Estimated by a model fitted to DFT

crystal  space group  case  method  remark  result
Hf0.5Zr0.5O2 in hafnia's polar orthorhombic form, with Hf and Zr in alternate (001) planes  -  complex of manganese replacing a zirconium atom and substitutional tellurium on the oxygen sublattice  estimated HSE06  shallow levels aren't counted  ε(-2/-3) referenced to the valence band edge 4.53 eV
AlN  P63mc  Sb migration by the interstitial mechanism, wurtzite, charge +1  ML-estimated r2SCAN  -  migration barrier 1.47 eV
Al2O3  C2/m  Cl on the O site paired with a O vacancy in charge state -1, θ-phase  ML-predicted r2SCAN  -  migration energy 4.72 eV
2H-WS2  P63/mmc  Be in place of one W atom paired with a missing S atom  estimated HSE06  shallow levels aren't counted  transition level above valence band (-1/-2) 1.03 eV
rutile SnO2  -  complex of N in place of one O atom and Ti at a Sn site  ML-estimated HSE06  shallow levels aren't counted  energy of the +5/+4 transition above the valence band top 0.71 eV
zinc-blende SiC  -  Ge on Si's site next to Sc on C's site  ML-predicted HSE06  -  binding energy (positive if they attract) (Ge_Si(0) + Sc_C(0) → Ge_Si–Sc_C(0)) 0.2 eV
diamond-cubic Ge  Fd-3m  Bi on Ge's site next to Te on Ge's site  surrogate HSE06  -  binding energy associated with Bi_Ge(+1) + Te_Ge(+2) + 2 e⁻ → Bi_Ge–Te_Ge(+1) 0.33 eV
InGaZnO4  P2/m  Be_Ga-Si_Ga pair, an ordered alloy  ML-HSE06  shallow levels aren't counted  transition level below conduction band (+1/0) 2.49 eV
zinc-blende SiGe  F-43m  Pd atom occupying a Si site beside an Al_Ge substitution, an ordered alloy  ML-HSE06  -  binding energy at E_F = mid-gap 0.33 eV
monoclinic HfO2  P21/c  Nb on Hf's site next to interstitial F  surrogate HSE06  -  binding energy for E_F pinned at mid-gap 0.35 eV
ZrSiO4  -  +2 state of diffusing Pd interstitials, zircon-type  ML-estimated HSE06  -  migration enthalpy 0.84 eV
C  Fd-3m  Sb(i) in charge state -1, diamond-cubic  ML-predicted HSE06  -  migration barrier 6.13 eV
alpha-quartz GeO2  P3121  Hf on Ge's site next to interstitial Be  ML-HSE06  shallow levels aren't counted  +2/0 level, VBM-referenced 4.4 eV
beta-Ga2O3  C2/m  interstitial H next to an extra, interstitial Li atom  ML-estimated HSE06  shallow levels aren't counted  position of the +2/0 level above the VBM 4.06 eV
zinc-blende InP  -  Fe on In's site next to a vacancy of In  ML-estimated HSE06  -  energy lowering upon pairing, Fe_In(0) + v_In(-2) → Fe_In–v_In(-2) 0.17 eV
hexagonal La2O3  P-3m1  Ga_La-Hf_La complex  ML-estimated HSE06  shallow levels aren't counted  transition level below conduction band (+2/+1) 4.97 eV